Formula, Symmetry, Functional, Predicted band gap [eV]
Sc2YP3, I4/mmm, ML-HSE, 0.00